According to ML-r2SCAN+rVV10 with HSE06 band edges, Im-3m Fe(110) on P-3m1 MgAl2C2(0001) (remark: this method failed a lab check) has an Ec − EF at the interface of 1.5 eV. According to ML-r2SCAN+rVV10 with HSE06 band edges, a Ti₃Al(0001) (P6₃/mmc) contact to Mg₂Si(111) (Fm3̄m) (remark: this method failed a lab check) has an Ec − EF at the interface of -0.1 eV. At the ML-r2SCAN+rVV10 with HSE06 band edges level, a Cu(100) (Fm3̄m) contact to CdS(112̄0) (P6₃mc) (remark: this method failed a lab check) shows an Ec − EF at the interface of 0.2 eV. At the ML-r2SCAN+rVV10 with HSE06 band edges level, a Hf₂Te(001) (C2/m) contact to NaF(100) (Fm3̄m) (remark: this method failed a lab check) shows an Ec − EF at the interface of 2.0 eV. According to ML-r2SCAN+rVV10 with HSE06 band edges, a ScSe(100) (Fm3̄m) contact to Ge(100) (Fd3̄m) (remark: this method failed a lab check) has an Ec − EF at the interface of 0.8 eV. According to ML-r2SCAN+rVV10 with HSE06 band edges, a Tb(101̄0) (P6₃/mmc) contact to BaS(100) (Fm3̄m) (remark: this method failed a lab check; 4f levels left out) has an Ec − EF at the interface of 0.1 eV. At the ML-r2SCAN+rVV10 with HSE06 band edges level, P-6m2 MoC(10-10) on R-3m KPrS2(10-14) (remark: this method failed a lab check; 4f levels left out) shows an Ec − EF at the interface of 1.0 eV. At the ML-r2SCAN+rVV10 with HSE06 band edges level, a Ti₂C(111) (Fd3̄m) contact to PtF₄(010) (Fdd2) (remark: this method failed a lab check) shows an Ec − EF at the interface of 1.4 eV. At the ML-r2SCAN+rVV10 with HSE06 band edges level, a Sn(101) (I4₁/amd) contact to NaF(100) (Fm3̄m) (remark: this method failed a lab check) shows an Ec − EF at the interface of 4.0 eV. At the ML-r2SCAN+rVV10 with HSE06 band edges level, a HfSiS(001) (P4/nmm) contact to La₂O₃(011̄1) (P3̄m1) (remark: this method failed a lab check) shows an Ec − EF at the interface of 3.3 eV. At the ML-r2SCAN+rVV10 with HSE06 band edges level, a LaNi₂(111) (Fd3̄m) contact to AgCd₂GaS₄(100) (Pmn2₁) (remark: this method failed a lab check) shows an Ec − EF at the interface of 0.1 eV. At the ML-r2SCAN+rVV10 with HSE06 band edges level, P-6m2 WN(0001) on F-43m InSb(110) (remark: this method failed a lab check) shows an Ec − EF at the interface of -0.4 eV. According to ML-r2SCAN+rVV10 with HSE06 band edges, a C(0001) (P6₃/mmc) contact to BaLuO₃(101̄) (P2₁/c) (remark: this method failed a lab check) has an Ec − EF at the interface of 3.4 eV. At the ML-r2SCAN+rVV10 with HSE06 band edges level, a LaZn₅(0001) (P6/mmm) contact to ZrO₂(111) (Fm3̄m) (remark: this method failed a lab check) shows an Ec − EF at the interface of 0.8 eV. At the ML-r2SCAN+rVV10 with HSE06 band edges level, an IrO₂(100) (P4₂/mnm) contact to AlInAs₂(001) (P4̄m2) [zincblende (100)] (remark: this method failed a lab check) shows an Ec − EF at the interface of 1.0 eV. At the ML-r2SCAN+rVV10 with HSE06 band edges level, an InTe(100) (Fm3̄m) contact to SrGd₂O₄(100) (Pnma) (remark: this method failed a lab check; 4f levels left out) shows an Ec − EF at the interface of 2.9 eV. At the ML-r2SCAN+rVV10 with HSE06 band edges level, an Au(110) (Fm3̄m) contact to YOF(0001) (R3̄m) (remark: this method failed a lab check) shows an Ec − EF at the interface of 3.7 eV. According to ML-r2SCAN+rVV10 with HSE06 band edges, Fm-3m TiN(100) on I41/amd HfSiO4(100) (remark: this method failed a lab check) has an Ec − EF at the interface of 1.8 eV. According to ML-r2SCAN+rVV10 with HSE06 band edges, an In(101) (I4/mmm) contact to TeO₂(100) (P4₁2₁2) (remark: this method failed a lab check) has an Ec − EF at the interface of 1.6 eV. At the ML-r2SCAN+rVV10 with HSE06 band edges level, a Pt(111) (Fm3̄m) contact to AlAs(110) (F4̄3m), coincidence cell 2 (remark: this method failed a lab check) shows an Ec − EF at the interface of 0.8 eV. At the ML-r2SCAN+rVV10 with HSE06 band edges level, a PtSe₂(0001) (P3̄m1) contact to NiFe₂O₄(100) (Imma) [spinel (110)] (remark: this method failed a lab check) shows an Ec − EF at the interface of 0.9 eV. According to ML-r2SCAN+rVV10 with HSE06 band edges, a PtCoO₂(0001) (R3̄m) contact to TlSbTe₂(101̄4) (R3̄m), coincidence cell 3 (remark: this method failed a lab check) has an Ec − EF at the interface of 0.0 eV. At the ML-r2SCAN+rVV10 with HSE06 band edges level, a Pd₅B₂(100) (C2/c) contact to Rb₂Te(110) (Fm3̄m) (remark: this method failed a lab check) shows an Ec − EF at the interface of 0.8 eV. At the ML-r2SCAN+rVV10 with HSE06 band edges level, a NiAs(101̄0) (P6₃/mmc) contact to Sr₂In₂O₅(100) (Ima2), coincidence cell 2 (remark: this method failed a lab check) shows an Ec − EF at the interface of 0.9 eV. At the ML-r2SCAN+rVV10 with HSE06 band edges level, Pbcn W2C(010) on R3m GeTe(11-20) (remark: this method failed a lab check) shows an Ec − EF at the interface of 0.6 eV. According to ML-r2SCAN+rVV10 with HSE06 band edges, a Pr(0001) (P6₃/mmc) contact to Ta₂O₅(100) (C2/c) (remark: this method failed a lab check; 4f levels left out) has an Ec − EF at the interface of 0.4 eV. At the ML-r2SCAN+rVV10 with HSE06 band edges level, an YSb(100) (Fm3̄m) contact to RbLuS₂(101̄4) (R3̄m) (remark: this method failed a lab check) shows an Ec − EF at the interface of 1.0 eV. According to ML-r2SCAN+rVV10 with HSE06 band edges, Pm-3m SrTl(111) on R3c BiAlO3(11-20) (remark: this method failed a lab check) has an Ec − EF at the interface of 0.6 eV. At the ML-r2SCAN+rVV10 with HSE06 band edges level, I4/mcm Zr2Ni(211) on I-42d CuAlS2(101) (remark: this method failed a lab check) shows an Ec − EF at the interface of 1.3 eV. At the ML-r2SCAN+rVV10 with HSE06 band edges level, an YSi₂(101̄0) (P6/mmm) contact to SrSe(100) (Fm3̄m) (remark: this method failed a lab check) shows an Ec − EF at the interface of 1.4 eV. According to ML-r2SCAN+rVV10 with HSE06 band edges, an Ag₃Sn(100) (Pmmn) contact to HfGeTe₄(010) (Cmc2₁) (remark: this method failed a lab check) has an Ec − EF at the interface of 0.4 eV. According to ML-r2SCAN+rVV10 with HSE06 band edges, a VRh₃(100) (Pm3̄m) contact to SiC(110) (F4̄3m) (remark: this method failed a lab check) has an Ec − EF at the interface of 0.8 eV.